Note: every value here is a machine-learned estimate of the named method's result; none was calculated or measured. Some random noise has been added.

System: a single nickel interstitial at the plane of contact between a-B0.9Hf0.1O1.55 and Si(001) (remark: an idealized interface; a learned potential made the glass); functional: ML-DFT (r2SCAN); segregation energy per dopant atom: -0.03 eV.
Evaluating the solute segregation energy (energy with the dopant at its preferred interface site less that with it in the semiconductor) for the W_i defect at an interface site in the Rh2Si (Co2Si type)/Si(111) stack (remark: an idealized interface) with ML-DFT (r2SCAN) gives -2.61 eV.
The ML-DFT (r2SCAN) prediction for the interfacial segregation energy of a substitutional magnesium atom placed at the Rh2Sn-on-Ge(001) interface (remark: an idealized interface) is about -2.0 eV.
Entry for magnesium substituting for Si at the interface of Ta on SiGe(110) (remark: an idealized interface): ML-DFT (r2SCAN) solute segregation energy (energy with the dopant at its preferred interface site less that with it in the semiconductor) = -2.5 eV.
For sulfur at an interstitial site at the interface between a-HfTiO4 and Si(001) (remark: an idealized interface; a learned potential made the glass), we find the ML-DFT (r2SCAN) segregation energy per atom (most stable interface position minus a position inside the semiconductor) to be -1.9 eV.
Note on a single vanadium interstitial at the boundary between Si(110) and a film of ZrSi2 (C49) (remark: an idealized interface): interface segregation energy (lowest-energy interface site minus semiconductor bulk site) with ML-DFT (r2SCAN) is -2.4 eV.
Here the dopant segregation energy for the N_i defect at the interface that Si(001) forms with a-Sc0.6La0.4O1.5 (remark: an idealized interface; a learned potential made the glass) is given by ML-DFT (r2SCAN) as -1.3 eV.
Our ML-DFT (r2SCAN) estimate of the segregation energy (dopant energy at the best interface site minus that inside the semiconductor) for one manganese atom in an interstitial position at the buried interface of NbGe2-covered Si(001) (remark: an idealized interface) is -1.5 eV.
ML-DFT (r2SCAN) segregation energy per atom (most stable interface position minus a position inside the semiconductor) for one titanium atom in an interstitial position at the interface of Cr (bcc) on Si(001) (remark: an idealized interface): -2.5 eV.
